These notes report only estimates from a machine-learned model of what the named methods would give, not calculations or measurements. Some random noise has been added.

With exchange and correlation described by ML-predicted r2SCAN, the segregation energy per atom (most stable interface position minus a position inside the semiconductor) for a single W interstitial at the interface between PtAl<sub>2</sub> and Ge(001) (remark: an idealized interface) is -3.5 eV.
Note that the ML-predicted r2SCAN best-site segregation energy (interface minus semiconductor interior) for substitutional Bi where Hf<sub>5</sub>Ge<sub>3</sub> meets Si(110) (remark: an idealized interface) is about -1.6 eV.
Within the ML-predicted r2SCAN approximation, the segregation energy per atom (most stable interface position minus a position inside the semiconductor) for substitutional Sb at the interface of Ge(001) with an overlayer of Ca<sub>5</sub>Si<sub>3</sub> (remark: an idealized interface) takes the value -1.16 eV.
The ML-predicted r2SCAN number for the bulk-to-interface segregation energy of interstitial Sc in the interfacial region of Ti<sub>5</sub>Ge<sub>3</sub> (Mn5Si3 type)/SiGe(110) (remark: an idealized interface) is about -2.66 eV.
The value we adopt for the ML-predicted r2SCAN segregation energy (dopant energy at the best interface site minus that inside the semiconductor) of Te substituting for Ge located at the Ge(001)/C<sub>49</sub>-TiSi<sub>2</sub> (C49) boundary (remark: an idealized interface) is -3.2 eV.
Here the interface segregation energy (lowest-energy interface site minus semiconductor bulk site) for ScPt on Si(111) with Mg on the Si sublattice at the interface (remark: an idealized interface) is given by ML-predicted r2SCAN as -2.1 eV.
The ML-predicted r2SCAN data give the interface segregation energy for an extra Cl atom between lattice sites at the interface of Ru on Si(111) (remark: an idealized interface) as about -3.3 eV.
Method: ML-predicted r2SCAN; property: interface segregation energy; structure: substitutional Ge in the interfacial region of amorphous HfO<sub>2</sub>/Si(001) (remark: an idealized interface; a learned potential made the glass); value: about 0.10 eV.
The ML-predicted r2SCAN functional places the dopant segregation energy (positive if the dopant prefers the semiconductor interior to every interface site) for the HfGe (FeB type)/Si(110) interface with the Al-on-Si substitution (remark: an idealized interface) at -1.5 eV.
If you need the segregation energy (minimum dopant energy over interface sites minus its energy within the semiconductor) for As substituting for Si at the interface of Zn on Si(110) (remark: an idealized interface), ML-predicted r2SCAN gives -0.95 eV.
For an extra N atom between lattice sites at the interface that Ge(001) forms with Y<sub>3</sub>Si<sub>5</sub> (remark: an idealized interface), the segregation energy (final minus initial energy as the dopant leaves the semiconductor interior for the best interface site) expected from ML-predicted r2SCAN is -2.9 eV.
The entry for Ni at an interstitial site at the Si(001) face beneath a layer of IrSn (relaxed from COD 1522618) (remark: an idealized interface) records the ML-predicted r2SCAN dopant segregation energy as -1.2 eV.
The interface segregation energy obtained with ML-predicted r2SCAN for a single Au interstitial in the interfacial region of Ni<sub>2</sub>Ge (Co2Si type)/Ge(110) (remark: an idealized interface) is -2.2 eV.
Based on ML-predicted r2SCAN, the bulk-to-interface segregation energy for the Cr interstitial at the interface of Si(001) with an overlayer of Au<sub>3</sub>Cu (remark: an idealized interface) is estimated at -0.98 eV.
The ML-predicted r2SCAN prediction for the dopant segregation energy (positive if the dopant prefers the semiconductor interior to every interface site) of the Ge-on-Si substitution at the plane of contact between Cu (fcc) and Si(110) (remark: an idealized interface) is 0.04 eV.
For the Nb_i defect at the YZn<sub>3</sub> (relaxed from COD 2106397)/Si(110) interface (remark: an idealized interface), we find the ML-predicted r2SCAN bulk-to-interface segregation energy to be -2.1 eV.
If you need the interface segregation energy (referenced to the dopant inside the semiconductor, negative if the best interface site attracts it) for the Ti interstitial at the interface that Si(001) forms with amorphous B<sub>0.9</sub>Hf<sub>0.1</sub>O<sub>1.55</sub> (remark: an idealized interface; a learned potential made the glass), ML-predicted r2SCAN gives -0.3 eV.
Q: What is the ML-predicted r2SCAN interface segregation energy for NiSi on Ge(110) with the Zn_Ge substitutional defect at the interface (remark: an idealized interface)? A: -0.55 eV.
